Machine-learning estimates for real and hypothetical materials

## C8H5CuN7O2 [P-1], (001) surface
ML-RPBE results
DFT-RPBE CO adsorption energy: -0.04 eV

## YB<sub>2</sub> [P6/mmm, #191], (10-11) face
ML-RPBE results
adsorption energy of atomic hydrogen at the GGA-RPBE level: -1.02 eV